Every entry in this file is a machine-learned estimate of what the listed functional would return, not a calculated or measured result. Some random noise has been added.

The ML-predicted HSE06 prediction for the pair dissociation energy (energy needed to split the neutral pair into isolated neutral defects) of Ga occupying one Si site adjacent to the Pd interstitial in SiGe is 1.0 eV.
[ML-predicted HSE06] The interstitial-to-cluster binding energy for one Ni atom in an interstitial position bound to a vacancy decorated with three In on adjacent substitutional sites in germanium (remark: all defects neutral) is about 0.9 eV.
The trap binding energy (last interstitial only, all species neutral, positive if trapped) that ML-predicted HSE06 assigns to the Ta interstitial trapped by a monovacancy with three Be substituted in its first shell in germanium is 2.5 eV.
In this work, the complex binding energy (sum of the two neutral formation energies minus that of the neutral pair) for an extra N atom between lattice sites paired with the Cd_Ge substitutional defect at nearest-neighbour distance in SiGe, ordered as zinc blende (the real alloy is random) at the ML-predicted HSE06 level is about 1.7 eV.
Question: For the S_i defect added to a cluster of three P substituted next to a vacancy in germanium (remark: all defects neutral), what is the incremental interstitial binding energy in ML-predicted HSE06? Answer: about 2.02 eV.
Checked the ML-predicted HSE06 defect-pair binding energy (all species neutral, positive for attraction) for substitutional Sr on the Ge site directly beside one Ca atom in place of a host Ge atom in Ge and got about 2.4 eV.
With the ML-predicted HSE06 functional, the pair binding strength (energy by which the neutral pair lies below its separate neutral constituents) for the 1NN complex of F occupying one Ge site with Na at an interstitial site in germanium works out to 1.7 eV.
